Learned estimates of DFT results (not calculations):

Formula & Symmetry & Case & Theory & Remark & Result \\
\hline
LiCo9Ni3P7 & Amm2 & (010) surface & ML-r2SCAN meta-GGA & - & adsorption energy of H by r2SCAN -0.8 eV \\
Mn$_2$Tl$_2$Ni$_3$Rh$_2$O$_{11}$ & No. 5 & - & ML-r2SCAN+U and HSE06 & - & electronic permittivity 6.0 \\
R$\bar{3}$m RbTmS$_2$(0001)/Fd$\bar{3}$m MgGa$_2$O$_4$(111) junction & - & - & ML-r2SCAN+rVV10 with HSE06 band edges & 4f levels left out & valence offset (film less substrate) 1.1 eV \\
CaMn(PO$_4$)$_2$ & No. 2 & - & ML-r2SCAN+U & - & predicted band gap 1.2 eV \\
NiRh2Pr & Pnma, #62 & - & ML-r2SCAN meta-GGA & - & plasma frequency 2.7 eV \\
Y$_3$GaSe$_2$S$_4$ & No. 14 & - & ML-r2SCAN+rVV10 & - & mean lattice thermal conductivity with one isotope of each element at 300 K by the Boltzmann equation in r2SCAN 1.6 W/(m K) \\
Ba$_3$Fe$_2$O$_5$Te(101) slab & No. 123 & - & ML-r2SCAN meta-GGA & - & surface energy 0.7 J/m2 \\
K2Zn(NH2)4 & P-1 & - & ML-r2SCAN meta-GGA & - & mean electron mass 0.5 m_e \\